At the ML-r²SCAN with HSE06 band edges level, a lutetium monosilicide/InGaP2(001) stack (remark: this method failed a lab check) shows an n-type barrier height of 0.61 eV.